Values estimated by a neural network for materials that may not exist:

Crystal & Space group & Case & Theory & Remark & Result \\
\hline
RhY3O2 & Cmmm, no. 65 & - & ML-r2SCAN & - & bulk modulus 123 GPa \\
a-ZrO2-SiO2 (44 mol% SiO2, balance ZrO2) & - & - & ML-r2SCAN+rVV10 & a learned potential made the glass & Young's modulus 97 GPa \\
Cu2ZnSnTe3Se & Cm & Cu vacancy & ML-r2SCAN+rVV10 with HSE06 band edges & further charges may be stable & transition level above valence band (0/-1) 0.03 eV \\
AlSc3Ag4 & P4/mmm, no. 123 & - & ML-r2SCAN & - & estimated band gap 0.00 eV \\
a-Al0.91Sc0.09O1.5 & - & - & ML-r2SCAN+rVV10 & a learned potential made the glass & Young's modulus 157 GPa \\
cubic SrS(100)/monoclinic SrSiO3(10-1) junction & - & - & ML-r2SCAN+rVV10 & this method failed a lab check & work of separation 0.57 J/m² \\
amorphous Al54Ti33La13 oxide & - & - & ML-r2SCAN & a learned potential made the glass & static dielectric constant 16.2 \\
CaAg2GeS4 & I-4, no. 82 & - & ML-evGW0 & - & estimated band gap 2.84 eV \\
Cd3PdN & Pnma & neutral N vacancy, N-rich & ML-r2SCAN & - & defect formation energy 0.14 eV \\
S2ZnBa & I4_1/amd, no. 141 & - & ML-r2SCAN & - & estimated band gap 2.10 eV \\
Y5B & P6_3/mmc, no. 194 & - & ML-r2SCAN & - & shear modulus 27.9 GPa \\
monolayer GaS contacted by NiSi2(110) & - & - & ML-r2SCAN+rVV10 with HSE06 band edges & this method failed a lab check & electron barrier 1.08 eV \\